formula	functional	remark	W_sep [J m-2]
Hg(OH)2(H2O) (2L)	ML-r²SCAN+rVV10	this method failed a lab check	0.547